Q: What does ML-r2SCAN+rVV10 give for B$_{3}$AsSe$_{2}$ in P6$_{3}$mc, no. 186?
A: The estimated band gap is 1.59 eV.

Task: estimate the ML-r2SCAN result for Ti$_{8}$AlMg$_{7}$N$_{16}$ in R$\bar{3}$m, no. 166.
Answer: estimated band gap 0.00 eV